Surrogate-model predictions

At the ML-estimated r²SCAN+rVV10 level, P4/mmm CoPt(001) on I4/mcm Zr2Ni(211) shows a separation work of 5.19 J/m2.
According to ML-estimated r²SCAN+rVV10, P4/mmm SrNb4O6(001) on Pm-3m LaSn3(100) has a separation work of 1.23 J/m2.
According to ML-estimated r²SCAN+rVV10, a tetragonal Mo5Ge3(110)/face-centered cubic Al(110) junction has a separation work of 3.05 J/m2.
According to ML-estimated r²SCAN+rVV10, a cubic FeRh(100)/tetragonal HgCdTe2(001) [zincblende (100)] junction (remark: this method failed a lab check: work of separation) has a separation work of 2.03 J/m2.
At the ML-estimated r²SCAN+rVV10 level, R-3c MgCO3(10-14) on Fm-3m KI(100) shows a separation work of 0.25 J/m2.
At the ML-estimated r²SCAN+rVV10 level, a hexagonal BaAg5(10-10)/tetragonal Pt2Si(101) junction shows a separation work of 2.1 J/m2.
According to ML-estimated r²SCAN+rVV10, Fm-3m CaF2(110) on Fm-3m Xe(110) has a separation work of 0.13 J/m2.
At the ML-estimated r²SCAN+rVV10 level, a cubic LaMg2(100)/orthorhombic perovskite NaMgF3(010) junction (remark: this method failed a lab check: work of separation) shows a separation work of 0.58 J/m2.
According to ML-estimated r²SCAN+rVV10, a tetragonal Hf3Si2(100)/tetragonal Ga2AsP(100) [zincblende (110)] junction (remark: this method failed a lab check: work of separation) has a separation work of 2.44 J/m2.
According to ML-estimated r²SCAN+rVV10, Ibam V6Si5(110) on I4/mmm Ba4As2O(110) (remark: this method failed a lab check: work of separation) has a separation work of 1.22 J/m2.
At the ML-estimated r²SCAN+rVV10 level, a trigonal ZrTe2(0001)/hexagonal PdTe(10-10) junction shows a separation work of 0.28 J/m2.
According to ML-estimated r²SCAN+rVV10, a monoclinic Sc2Si2O7(010)/chalcopyrite-type CuPN2(110) junction has a separation work of 1.11 J/m2.
At the ML-estimated r²SCAN+rVV10 level, a monoclinic Pd7Se2(001)/hexagonal Zr5Si3(10-10) junction shows a separation work of 4 J/m2.
According to ML-estimated r²SCAN+rVV10, Bi(0001) on a KBr(001) (rock salt type) substrate (remark: this method failed a lab check: a work of adhesion's change between two substrates) has an ideal work of separation (W_sep) of 0.24 J/m2.
At the ML-estimated r²SCAN+rVV10 level, a tetragonal Pt2Si(101)/tetragonal MnPd(001) junction shows a separation work of 3.49 J/m2.
According to ML-estimated r²SCAN+rVV10, Mo(110) on a PtSi(011) (MnP type) substrate (remark: this method has passed no lab check, and failed one on pairs that react) has an ideal work of separation (W_sep) of 3.83 J/m2.
According to ML-estimated r²SCAN+rVV10, a rutile-type RuO2(110)/ε-Ni3N(11-21) junction has a separation work of 2.54 J/m2.
At the ML-estimated r²SCAN+rVV10 level, a cubic K2PtCl6(100)/cubic AlAs(110) junction shows a separation work of 0.29 J/m2.
According to ML-estimated r²SCAN+rVV10, a tetragonal ZrSiS(001)/cubic K2PdCl6(111) junction (remark: this method failed a lab check: work of separation) has a separation work of 0.3 J/m2.
At the ML-estimated r²SCAN+rVV10 level, Pa-3 CuS2(100) on P4/mbm V3B2(100) shows a separation work of 4.43 J/m2.
According to ML-estimated r²SCAN+rVV10, Pm-3m HfRu(111) on Cmcm TlI(001) (remark: this method failed a lab check: work of separation) has a separation work of 1.57 J/m2.
At the ML-estimated r²SCAN+rVV10 level, Pnma NiGe(011) on C2 Ni5Ge3(110) shows a separation work of 2.81 J/m2.
According to ML-estimated r²SCAN+rVV10, a hexagonal CdS(0001)A/rhombohedral Sb2Te2Se(0001) junction has a separation work of 0.22 J/m2.
According to ML-estimated r²SCAN+rVV10, a C49 ZrSi2(010)/rhombohedral CaUO4(01-12) junction (remark: this method failed a lab check: work of separation) has a separation work of 2.26 J/m2.